Estimated by a model fitted to DFT

Within ML-predicted DFT-HSE06, the carbon–cobalt complex (C_{Si}–Co_{Ge}) in zincblende SiGe (ordered alloy) is found to have a pairing energy ((C_{Si}–Co_{Ge})^{-1} from C_{Si}^{0} + Co_{Ge}^{-1}, positive = bound) of 0.4 eV.
Zn on Y's site next to interstitial Cl in cubic Y2O3 (Ia-3) was studied in surrogate DFT-HSE06, where its pairing energy ((Zn_{Y}–Cl_{i})^{0} from Zn_{Y}^{-1} + Cl_{i}^{+1}, positive = bound) equals 1.18 eV.
Within ML-estimated DFT-HSE06, In on Ga's site next to Lu on Ga's site in β-Ga2O3 (C2/m) is found to have a pairing energy (neutral pair from neutral constituents, positive = bound) of -0.02 eV.
Within ML-predicted DFT-HSE06, an interstitial fluorine atom next to an interstitial vanadium atom in Si is found to have a pairing energy (neutral pair from neutral constituents, positive = bound) of 1.82 eV.
Within ML-estimated DFT-HSE06, Sb on Al's site next to Sc on Al's site in wurtzite AlN (P63mc) is found to have a pairing energy ((Sb_{Al}–Sc_{Al})^{-2} from Sb_{Al}^{-2} + Sc_{Al}^{0}, positive = bound) of 0.56 eV.
The indium–tellurium complex (In_{Hf}–Te_{O}) in monoclinic HfO2 was studied in ML-DFT-HSE06, where its pairing energy ((In_{Hf}–Te_{O})^{+3} from In_{Hf}^{-1} + Te_{O}^{+4}, positive = bound) equals 1.79 eV.
The magnesium–lithium complex (Mg_{B}–Li_{i}) in hexagonal BN was studied in ML-estimated DFT-HSE06, where its pairing energy ((Mg_{B}–Li_{i})^{0} from Mg_{B}^{-1} + Li_{i}^{+1}, positive = bound) equals 2.32 eV.
Within estimated DFT-HSE06, C on In's site next to Ca on In's site in bixbyite In2O3 (Ia-3) is found to have a pairing energy (neutral pair from neutral constituents, positive = bound) of 2.96 eV.
Within estimated DFT-HSE06, the carbon–hydrogen complex (C_{Sb}–H_{i}) in GaSb is found to have a pairing energy ((C_{Sb}–H_{i})^{0} from C_{Sb}^{-1} + H_{i}^{+1}, positive = bound) of 1.33 eV.
Within ML-estimated DFT-HSE06, F on P's site next to Mg on Ga's site in zinc-blende GaP (F-43m) is found to have a pairing energy (E_F = E_v + E_g/2, positive = bound) of 1.51 eV.
The gallium–nickel complex (Ga_{O}–Ni_{i}) in ZnO was studied in ML-DFT-HSE06, where its pairing energy ((Ga_{O}–Ni_{i})^{+2} from Ga_{O}^{+1} + Ni_{i}^{+1}, positive = bound) equals 0.22 eV.
Within ML-estimated DFT-HSE06, the strontium–zirconium complex (Sr_{Zr}–Zr_{i}) in monoclinic HfZrO4 (No. 7) (ordered alloy) is found to have a pairing energy ((Sr_{Zr}–Zr_{i})^{-1} from Sr_{Zr}^{-2} + Zr_{i}^{+1}, positive = bound) of 0.8 eV.
Within estimated DFT-HSE06, the calcium–tin complex (Ca_{Mg}–Sn_{Mg}) in MgO is found to have a pairing energy ((Ca_{Mg}–Sn_{Mg})^{+2} from Ca_{Mg}^{0} + Sn_{Mg}^{+2}, positive = bound) of 0.02 eV.
Within ML-predicted DFT-HSE06, the ruthenium–vacancy complex (Ru_{Si}–V_{C}) in zincblende SiC is found to have a pairing energy (p-type limit, E_F = E_v, positive = bound) of -0.97 eV.
The magnesium–hydrogen complex (Mg_{In}–H_{i}) in CuAu-type InGaAs2 (ordered alloy) was studied in ML-estimated DFT-HSE06, where its pairing energy ((Mg_{In}–H_{i})^{0} from Mg_{In}^{-1} + H_{i}^{+1}, positive = bound) equals 0.54 eV.
Within ML-predicted DFT-HSE06, strontium at the zirconium position next to an interstitial vanadium atom in baddeleyite (ZrO2) is found to have a pairing energy (neutral pair from neutral constituents, positive = bound) of 5.9 eV.